ML-r2SCAN gives ZrNi6Al (P4/mmm) an elastic constant (C33) of 264 GPa.
ML-HSE06 predicts that a (2 0 1̄) slab of Y₃ZnN₂Cl₅ (C2/m) (from the bulk band edges) has an electron affinity of 3.03 eV.
ML-r2SCAN gives a (0 0 1) slab of LiBeAs (P4/nmm) (from the bulk band edges) an electron affinity of 1.83 eV.
ML-r2SCAN gives NbCo₅Al₄ (P4/mmm) an interband ε2 (0.5 eV) of 47.